Within ML-DFT-r2SCAN, Ga and Ni on each other's sites in MgNi12Ga3 (space group P4/mmm) (charge: 0) is found to have a formation energy of a close antisite pair of 0.3 eV.
Within ML-DFT-r2SCAN, AcPdIn (space group P-62m) is found to have a bulk elastic modulus of 73 GPa.
Ca17Al2S7O41 (space group Fmm2) was studied in ML-r2SCAN+U, where its conduction-band effective mass equals 0.6 m_0.
Within ML-DFT-r2SCAN, tetragonal Ca4Sb3Au (space group I4/mmm) is found to have an orientation-averaged linear expansion coefficient α(300 K) of 18 10⁻⁶/K.
trigonal Mg5Nb4O15 (space group P-3m1) was studied in ML-r2SCANh (remark: without LO-TO splitting), where its top zone-centre optical mode equals 921 cm⁻¹.
Within ML-DFT-r2SCAN, amorphous 30.8In2O3–60.1SnO2–9.1Ga2O3 (mol%) (remark: a learned potential made the glass) is found to have a dielectric constant κ (static) of 15.
The (001) surface of CaSe2 (space group P4/nmm) was studied in ML-r2SCAN+rVV10, where its workfunction equals 5.6 eV.
monoclinic NaLi2YCuBiS6 (space group C2/m) was studied in ML-r2SCAN+rVV10 (remark: without LO-TO splitting), where its top zone-centre optical mode equals 358 cm⁻¹.
Within ML-r2SCAN+rVV10 with HSE06 band edges, Cmc21 Al4CO4(110) on F-43m CdS(110) is found to have a barrier height for holes going from the film to the substrate of -0.6 eV.
the BeAl2O4(100) (olivine structure)/Ti(0001) interface was studied in ML-r2SCAN+rVV10 with HSE06 band edges, where its Schottky barrier Φ_n equals 4.0 eV.
Within an ML model of the study of adsorption in HSE06+D4 (starting from r2SCAN's structures), the (001) surface of Ba3SnTe4 (space group Pmm2) is found to have a HSE06+D4 adsorption energy of fluorine of -0.2 eV.
orthorhombic CsScGeS4 (space group P2_12_12_1) was studied in ML-r2SCAN and r2SCAN+rVV10, where its static relative permittivity equals 9.